Machine-learning estimates, not calculations

estimated r2SCAN+rVV10 run on monoclinic Cu2SnS3(010)/tetragonal Cu2ZnGeS4(110) interface finished: work of separation = 0.9 J/m²